Estimates, from a fitted model

ML-estimated formation enthalpy [eV/atom]
ZnBi16 intermetallic 0.02
Ce2ON3 -2.05
Sr5Rh2 [C2/c] -0.21
rubidium zirconium oxide RbZr3O -1.21
potassium rubidium oxide KRbO -1.24
Li2V3O7 -2.52
AlS -1.22
B5Eu2O10Rb -2.89